Estimates for ideal, clean interfaces

| crystal | method | remark | work of separation [J/m2] |
|---|---|---|---|
| Cmcm Pd3S(110)/Im-3m Ra(110) interface | estimated r2SCAN+rVV10 | - | 2.5 |
| R-3 CrI3(0001)/I41/amd ScVO4(100) interface | estimated r2SCAN+rVV10 | - | 0.3 |
| P42/mnm NiF2(100) on F-43m InSb(111)A | estimated r2SCAN+rVV10 | - | 0.4 |
| P-3m1 PtSe2(0001)/Fm-3m Pt(111) interface | estimated r2SCAN+rVV10 | - | 1.6 |
| C2/m AlNbO4(001) on R-3m RbNdO2(0001) | estimated r2SCAN+rVV10 | - | 0.5 |
| P63/mmc RhTe(10-10)/F-43m GaP(110) interface | estimated r2SCAN+rVV10 | this method failed a lab check: work of separation | 1.5 |
| Ag(001) on Ca-ended CaZrO3(010) (orthorhombic perovskite structure) | estimated r2SCAN+rVV10 | this method failed a lab check: a work of adhesion's change between two substrates | 0.8 |
| Pm-3m PdCu3(100) on I-43m Li3NbO4(100) | estimated r2SCAN+rVV10 | this method failed a lab check: work of separation | 0.8 |